Learned estimates of DFT results for known or invented materials (not first-principles results).

According to ML-r2SCAN, the Mg impurity in Ir at T = 450 K has a free energy change per solute atom on segregation from the bulk to grain boundaries of -0.5 eV.
According to ML-evGW0, Ba2ScNbO6 [Fm-3m] has a predicted electronic band gap of 4.9 eV.
At the ML-r²SCAN+rVV10 level, C14H15NO2 [P2_1, monoclinic] shows an effective mass of holes of 9 m_e.
According to ML-r²SCAN with HSE06's shift, amorphous 35.1B2O3-64.9SiO2 (mol%) (remark: a learned potential made the glass; this method failed a lab check) has a predicted Tauc bandgap E_g of 8.2 eV.